ML estimates for materials that may not exist (not calculations).

La5GdInIr3Pt2 (space group Cmce) / ML-DFT-r2SCAN / ε2^inter(1 eV): 32.3
KGdCu2P2 (space group P-3m1, No. 164) / ML-DFT-r2SCAN / ε2^inter(1 eV): 2.57
Fe4GaZn4 (space group I4/mmm, No. 139) / ML-DFT-r2SCAN / ε2^inter(1 eV): 24.7
Y3Au9In2 (space group Immm, No. 71) / ML-DFT-r2SCAN / ε2^inter(1 eV): 46.8
Au2AgSb (space group P4/mmm, No. 123) / ML-DFT-r2SCAN / ε2^inter(1 eV): 28.9
La3Sc3Ti6Al2Ge4 (space group P-3m1, No. 164) / ML-DFT-r2SCAN / ε2^inter(1 eV): 30.6
MgPd2FeSi2 (space group P-3m1, No. 164) / ML-DFT-r2SCAN / ε2^inter(1 eV): 29.6
Mg3Rh3Ga2 (space group C2/m, No. 12) / ML-DFT-r2SCAN / ε2^inter(1 eV): 29.8
PdFeGe2 (space group P4/mmm, No. 123) / ML-DFT-r2SCAN / ε2^inter(1 eV): 43.0
Ti5Zn5FeCo8Ni (space group P4/mmm, No. 123) / ML-DFT-r2SCAN / ε2^inter(1 eV): 28.3
Y4Al5InPd (space group P63/mmc, No. 194) / ML-DFT-r2SCAN / ε2^inter(1 eV): 34.5
ordered Mg1.5Zn4.5Cu (space group Immm, No. 71) / ML-DFT-r2SCAN / ε2^inter(1 eV): 53.5
Ca3Si7Ni14Ag7Pd16 (space group Pc, No. 7) / ML-DFT-r2SCAN / ε2^inter(1 eV): 41.6
ScNiCo (space group Imma, No. 74) / ML-DFT-r2SCAN / ε2^inter(1 eV): 48.5
Hf3Sn3Al2 (space group P-62m) / ML-DFT-r2SCAN / ε2^inter(1 eV): 38.1
Ti4RhCu (space group P4/mmm, No. 123) / ML-DFT-r2SCAN / ε2^inter(1 eV): 40.1